## titanium trialuminide gate on a-HfSiO4
ML-DFT-r2SCAN results
remark: a learned potential made the glass
unrelaxed Wad: 1.17 J/m²

## crystalline Ni3Ti gate on a-HfSiO4, with 7 O/nm² at the interface
ML-DFT-r2SCAN results
remark: a learned potential made the glass
unrelaxed Wad: 2.40 J/m²

## crystalline PtZn gate on a-Al2O3
ML-DFT-r2SCAN results
remark: a learned potential made the glass
unrelaxed Wad: 1.27 J/m²

## largely disordered BeHf gate on a-HfSiO4, with 2 O/nm² at the interface
ML-DFT-r2SCAN results
remark: a learned potential made the glass
unrelaxed Wad: 3.04 J/m²

## GaZr on amorphous SiO2
ML-DFT-r2SCAN results
remark: a learned potential made the glass
unrelaxed Wad: 1.08 J/m²

## crystalline WZr gate on a-HfO2, with 4.5 O/nm² at the interface
ML-DFT-r2SCAN results
remark: a learned potential made the glass
unrelaxed Wad: 3.54 J/m²

## crystalline Mo3Ni gate on a-Al2O3
ML-DFT-r2SCAN results
remark: a learned potential made the glass
unrelaxed Wad: 2.25 J/m²

## Ga3Mo gate on a-Al2O3
ML-DFT-r2SCAN results
remark: a learned potential made the glass
unrelaxed Wad: 0.63 J/m²

## HfCa gate on a-Al2O3
ML-DFT-r2SCAN results
remark: a learned potential made the glass
unrelaxed Wad: 2.76 J/m²

## Cd3Ti gate on a-ZrO2, with 4.5 O/nm² at the interface
ML-DFT-r2SCAN results
remark: a learned potential made the glass
unrelaxed Wad: 3.27 J/m²

## Bi3Ga gate on a-Al2O3
ML-DFT-r2SCAN results
remark: a learned potential made the glass
unrelaxed Wad: 0.30 J/m²

## largely disordered PbRh on amorphous HfO2 with 4.5 O/nm² between them
ML-DFT-r2SCAN results
remark: a learned potential made the glass
unrelaxed Wad: 2.37 J/m²

## Cr3Ti gate on a-HfO2, with 2 O/nm² at the interface
ML-DFT-r2SCAN results
remark: a learned potential made the glass
unrelaxed Wad: 3.50 J/m²

## Cu3V on amorphous Al2O3
ML-DFT-r2SCAN results
remark: a learned potential made the glass
unrelaxed Wad: 1.17 J/m²

## crystalline Zr3BeN4 gate on a-Al2O3
ML-DFT-r2SCAN results
remark: a learned potential made the glass
unrelaxed Wad: 1.89 J/m²

## Cd3Fe gate on a-Al2O3
ML-DFT-r2SCAN results
remark: a learned potential made the glass
unrelaxed Wad: 0.52 J/m²

## PdW gate on a-HfO2
ML-DFT-r2SCAN results
remark: a learned potential made the glass
unrelaxed Wad: 1.56 J/m²

## crystalline MoNb gate on a-HfO2
ML-DFT-r2SCAN results
remark: a learned potential made the glass
unrelaxed Wad: 2.57 J/m²

## AuPt gate on a-Al2O3, with 7 O/nm² at the interface
ML-DFT-r2SCAN results
remark: a learned potential made the glass
unrelaxed Wad: 1.89 J/m²

## MoHf on amorphous ZrO2
ML-DFT-r2SCAN results
remark: a learned potential made the glass
unrelaxed Wad: 3.94 J/m²

## CaZr on amorphous Al2O3
ML-DFT-r2SCAN results
remark: a learned potential made the glass
unrelaxed Wad: 2.82 J/m²

## MnW gate on a-SiO2
ML-DFT-r2SCAN results
remark: a learned potential made the glass
unrelaxed Wad: 1.91 J/m²

## Ti3Zr gate on a-SiO2
ML-DFT-r2SCAN results
remark: a learned potential made the glass
unrelaxed Wad: 3.45 J/m²

## largely disordered Al3Ir gate on a-Al2O3
ML-DFT-r2SCAN results
remark: a learned potential made the glass
unrelaxed Wad: 2.31 J/m²

## crystalline Cu on amorphous ZrO2
ML-DFT-r2SCAN results
remark: a learned potential made the glass
unrelaxed Wad: 0.84 J/m²

## crystalline IrMo gate on a-HfO2
ML-DFT-r2SCAN results
remark: a learned potential made the glass
unrelaxed Wad: 2.79 J/m²

## Ni3Pb on amorphous ZrO2
ML-DFT-r2SCAN results
remark: a learned potential made the glass
unrelaxed Wad: 0.49 J/m²

## crystalline VW gate on a-Al2O3, with 2 O/nm² at the interface
ML-DFT-r2SCAN results
remark: a learned potential made the glass
unrelaxed Wad: 2.47 J/m²

## Os3Bi on amorphous Al2O3
ML-DFT-r2SCAN results
remark: a learned potential made the glass
unrelaxed Wad: 0.17 J/m²

## TaNb gate on a-SiO2
ML-DFT-r2SCAN results
remark: a learned potential made the glass
unrelaxed Wad: 2.51 J/m²

## Al3Pd gate on a-Al2O3
ML-DFT-r2SCAN results
remark: a learned potential made the glass
unrelaxed Wad: 1.61 J/m²

## Sr3Tc gate on a-HfO2
ML-DFT-r2SCAN results
remark: a learned potential made the glass
unrelaxed Wad: 2.61 J/m²